crystal, symmetry, case, functional, remark, result
Ba2ReO3N, Cmcm, (011) surface, ML-r²SCAN, -, adsorption energy E_ads of O at the r2SCAN level -0.93 eV
orthorhombic AlPoI, "Pmn2₁, #31", -, ML-r²SCAN+rVV10, -, predicted E_gap 2.27 eV
triclinic BaSiB₂Se₆, "P1, #1", -, ML-r²SCAN, -, electronic dielectric constant 6.41
monoclinic AgHgVO₄, "P2₁/c, #14", -, ML-GGA-PBEsol, -, bulk modulus B0 58 GPa
amorphous Sn51Bi33Ge16 oxide, -, -, ML-r²SCAN+rVV10, a learned potential made the glass, E 82 GPa
Ce3ThGe8N16, Pbcn, -, ML-r²SCANh, -, E_f -0.70 eV/atom
triclinic ZnCr₂VO₆, "P1, #1", -, ML-r²SCAN+U, -, mh 5.6 m₀
"Fm-3m AgCl(100) on P-3m1 CaMg2As2(0001), fit 2", -, -, ML-r²SCAN+rVV10 with HSE06 band edges, -, barrier height for holes going from AgCl to CaMg₂As₂ -1.47 eV
amorphous Ge₅₀P₁₅Se₁₃S₂₂, -, -, ML-r²SCAN+rVV10, a learned potential made the glass, energy of formation ΔEf -0.04 eV/atom
strontium(111) on top of calcium fluoride (111), -, -, ML-r²SCAN+rVV10, this method failed a lab check, work of separation (WoS) 0.38 J/m²
amorphous 63.8HfO₂·28.1ZrO₂·8.1B₂O₃, -, -, ML-r²SCAN+rVV10, a learned potential made the glass, energy of formation ΔEf -3.56 eV/atom
InGaSb₂(001) (P4̄m2) [zincblende (100)]/barium stannate (100) (Pm3̄m) heterojunction, -, -, ML-r²SCAN+rVV10 with HSE06 band edges, -, barrier height for holes going from InGaSb₂ to BaSnO₃ 2.98 eV